Learned estimates of DFT results for possibly hypothetical materials

CaNiBi in P63/mmc by ML-r²SCAN, from the Fermi surface → average Drude plasma frequency 4.08 eV
glassy Te0.89B0.11O1.945 by ML-r²SCAN+rVV10 (remark: a learned potential made the glass) → density 5.40 g/cc
CaSiAs2 in I-42d, No. 122, interstitial calcium diffusion, ion charge: 3, path: the easiest by ML-r²SCAN on a learned potential's paths → E_mig 0.29 eV
Na3AgCl4 in Pmc21, No. 26 by ML-r2SCAN → electronic contribution to the dielectric constant from r2SCAN 2.68
V5GaGe2 in I4/mcm, No. 140 by ML-r2SCAN → shear modulus of elasticity 105 GPa
junction between Al0.125Ga0.875As and In0.375Al0.625P (substrate: Si0.5Ge0.5(001)) by ML-HSE06 + SOC (remark: this method failed a lab check) → valence band discontinuity ΔEv (positive if higher in the first layer) 0.78 eV
AgInSnSe3 in P3m1, No. 156 by ML-r²SCAN+rVV10 → E_f -0.41 eV atom⁻¹
Fm-3m ErSb(100) on P63/mmc WSe2(0001) by ML-r²SCAN+rVV10 (remark: this method failed a lab check) → work of separation per unit area 0.36 J/m2
(110) Na2Th2Ir5Sn5 surface in P4/nmm, No. 129 by ML-r2SCAN → E_vac − EF 3.61 eV
β-Al0.5Ga1.5O3/β-Al1.5In0.5O3 on β-Al0.25Ga1.75O3(−201) by an ML model of a dielectric-dependent hybrid + SOC (remark: this method failed a lab check) → conduction band discontinuity ΔEc (positive if higher in the second layer) 0.62 eV
Ca8Sb4H2O in I4/mmm, No. 139, vacancy on the oxygen sublattice by ML-HSE06 (remark: further charges may be stable) → trap level Et − Ev (+1/0) 1.01 eV
CaGaS2 in Cmcm, No. 63 by ML-r2SCAN → B0 51.0 GPa